Estimates, from a fitted model

Columns: ML-estimated volume per atom [Å³]; ML-estimated heat of formation [eV atom⁻¹]; ML-estimated highest phonon frequency [cm-1]; ML-estimated Hill shear modulus [GPa]; ML-estimated H_V [gigapascals]
C1 Eu1 Rh3 (Pm$\bar{3}$m): 14.4 -0.40 482 61 4.5
EuPbHg: 29 -0.55 130 21 1.0
K$_{2}$FeZr$_{0.06}$Ge$_{2.94}$Se$_{8}$: 28 -0.66 321 10 1.6
RbGaSiS4 (P21): 26 -1.16 579 13 2.3
Pb$_{3}$AlN$_{0.564}$F$_{0.376}$O$_{0.055}$: 24 -0.23 401 17 1.9
TiErIr: 19.3 -0.77 264 31 5.3
Ag2CoTlF7: 14.3 -1.73 498 18 2.0
Cu3 Mn4 O12 Sr1: 9.6 -1.76 657 110 13